Surrogate-model predictions for materials that may not exist.

[ML-r2SCAN with HSE06 band edges] Li3TaO4 (lithium orthotantalate) (C2/c, monoclinic), Ca incorporated on the Li sublattice (Ca(Li)) (remark: further charges may be stable): transition level above valence band (0/-1) = 5.43 eV
[ML-r²SCAN] TiBe2 (titanium diberyllide) (P6/mmm, hexagonal): predicted band gap = 0.00 eV
[an ML model of a dielectric-dependent hybrid + spin-orbit coupling] PbTiO3/BaTi0.25Ge0.75O3 on SrZrO3(001) (remark: this method failed a lab check): electron barrier from the first layer into the second = -0.44 eV
[ML-r²SCAN] YRh2 contact to SiGe (100): interface energy = -0.42 J/m²
[ML-r²SCAN] GaRh8Zr2 (C2/m, monoclinic), (51-1) surface: surface energy = 2.07 J/m²
[ML-r²SCAN] a-ZrO2–largely disordered BeRh interface (remark: a learned potential made the glass): unrelaxed work of separation = 3.02 J/m²
[ML-HSE06 + spin-orbit coupling] InAs/HgxCd1−xTe (x = 0.4375) heterojunction, (001) orientation, at the in-plane lattice constant of In0.375Al0.625As (remark: this method failed a lab check): hole barrier from the first layer into the second = -0.48 eV
[ML-r²SCAN] Ni5SiSn (P4/mmm, tetragonal): plasma frequency = 2.92 eV